| compound | symmetry | method | average phonon wavenumber [cm^-1] |
|---|---|---|---|
| MgZn2O3 | Fdd2 | ML-r2SCAN meta-GGA | 347 |
| PdGeSe₃ | C2/m | ML-r²SCAN+rVV10 | 163 |
| AgSc₅S₈ | F-43m | ML-r2SCAN meta-GGA | 216 |
| Hf₂(CN₂)N₂ | P-3m1 | ML-r2SCAN meta-GGA | 495 |
| MgBe₂CrC₄N₄ | P6₃mc | ML-r2SCAN meta-GGA | 596 |
| SrCaAg₂As₂ | P-3m1 | ML-r²SCAN+rVV10 | 121 |
| SrAg₂O₂ | I4₁/amd | ML-r2SCAN meta-GGA | 204 |
| CaNbSbO₆ | P-31c | ML-r2SCAN meta-GGA | 374 |
| Ca₃AlN₃ | Cmcm | ML-r2SCAN meta-GGA | 330 |
| Ti₉In₂Ga | P4/mmm | ML-r2SCAN meta-GGA | 184 |
| AcNiBN | P4/nmm | ML-r2SCAN meta-GGA | 306 |
| Sr₂Sc₂O₅ | P-3m1 | ML-r2SCAN meta-GGA | 304 |
| Ba₂CdZrS₅ | Cmc2₁ | ML-r2SCAN meta-GGA | 167 |
| Cs₂KFe(CN)₆ | Fmm2 | ML-r2SCAN meta-GGA | 483 |
| Na₃BN₂ | P2₁/c | ML-r2SCAN meta-GGA | 386 |
| Mg3Mn3Nb4O16 | P21212 | ML-r2SCAN meta-GGA | 368 |
| SrRh₂Si₃ | Cmcm | ML-r2SCAN meta-GGA | 220 |
| Mn5Al2C3 | P21/m | ML-r2SCAN meta-GGA | 343 |
| PdTh₂ | Fm-3m | ML-r2SCAN meta-GGA | 82 |
| KGdS₂ | P6₃/mmc | ML-r²SCAN+rVV10 | 168 |
| MnC₁₂N₄H₈S₂Cl₂ | P-1 | ML-r²SCAN+rVV10 | 941 |
| V6Cr2N | I4/mmm | ML-r2SCAN meta-GGA | 277 |
| Sn₄Ta₃ | P6/mmm | ML-r2SCAN meta-GGA | 123 |
| CdBeS₂ | Pmn2₁ | ML-r²SCAN+rVV10 | 275 |
| Be₂Nb₂Sn₆Ge₂O₂₃ | P2₁3 | ML-r2SCAN meta-GGA | 415 |
| LaCoF₅ | C2/c | ML-r²SCAN+U | 228 |
| (NO₂)Zr₂(PO₄)F₆ | I4₁md | ML-r2SCAN meta-GGA | 419 |
| Mg₂SiO₄ | I-42m | ML-r2SCAN meta-GGA | 471 |
| CrTi₅N₅ | P6₃cm | ML-r2SCAN meta-GGA | 398 |
| Al8Co | I4/mmm | ML-r2SCAN meta-GGA | 236 |
| Fe3Si4O12 | P1 | ML-r²SCAN+U | 484 |
| La₃LuCdS₇ | P3 | ML-r2SCAN meta-GGA | 169 |